Task: estimate the ML-r2SCAN+rVV10 result for Pb5O4 (P4/n).
Answer: atomisation energy per atom 4.02 eV/atom

Task: estimate the ML-r2SCAN result for tetragonal Pt$_4$Ru$_5$Cu$_3$Sc$_2$La$_6$ (I-4).
Answer: Im ε$_{inter}$ at ħω = 3 eV 16.4

Task: estimate the ML-r2SCAN result for tetragonal lanthanum nickel copper germanide (La$_2$Ni$_4$CuGe$_3$) (P-4m2).
Answer: largest intraband plasma frequency 4.32 eV

Task: estimate the ML-r2SCAN result for tetragonal intermetallic MgInGa$_{10}$Rh$_2$ (P4/mmm).
Answer: intensity reflection coefficient at 633 nm 69.6 %

Q: What does ML-r2SCAN give for monoclinic silver vanadium platinum oxide (AgVPtO$_6$) (C2/c)?
A: The highest spin moment in any atom-centred sphere is 0.43 μ_B.

Task: estimate the ML-r2SCAN result for tetragonal intermetallic Zr$_4$PtZn$_3$ (P4/mmm).
Answer: formation energy with SOC -0.48 eV/atom

Q: What does ML-r2SCAN + SOC give for RaTi(BO3)2 (R-3m)?
A: The spin splitting ΔE$_{VB}$ is 0.00 meV.

Q: What does ML-r2SCAN give for trigonal Nb$_4$BiKO$_4$F$_{16}$ (P3m1)?
A: The hole effective mass including the polaron correction is 18.0 m_e.

Q: What does ML-r2SCAN+rVV10 give for triclinic Pu$_2$SO$_5$ (P1)?
A: The estimated smallest direct gap is 0.60 eV.

Task: estimate the ML-r2SCAN+rVV10 result for orthorhombic ZrNH (Pmmn) (absolute temperature 300 K).
Answer: frequency at 50% cumulative lattice thermal conductivity 98 cm^-1

Task: estimate the ML-r2SCAN result for tetragonal intermetallic Pt$_2$AgZn$_3$ (P4/mmm).
Answer: single-crystal elastic constant C12 98 GPa

Task: estimate the ML-r2SCAN+U result for cubic neodymium vanadium oxide (Nd$_2$V$_2$O$_7$) (Fd-3m).
Answer: average phonon frequency 322 cm^-1